Estimated by a model fitted to DFT

Formula & Method & Remark & Work of separation W$_{sep}$ [J m⁻²] \\
\hline
Cmcm HfTe$_{5}$(010) on Fm$\bar{3}$m Mg$_{2}$Ge(111) & estimated r²SCAN+rVV10 & this method failed a lab check: work of separation & 0.41 \\
P6$_{3}$/mmc Tc(10$\bar{1}$1) on Pnma YScO$_{3}$(110) & estimated r²SCAN+rVV10 & this method failed a lab check: work of separation & 1.83 \\
Fm-3m KCl(100) on Fm-3m LiF(100) & estimated r²SCAN+rVV10 & - & 0.26 \\
Pm$\bar{3}$m RuAl(100) on I4/mmm Ca$_{4}$As$_{2}$O(001) & estimated r²SCAN+rVV10 & this method failed a lab check: work of separation & 2.39 \\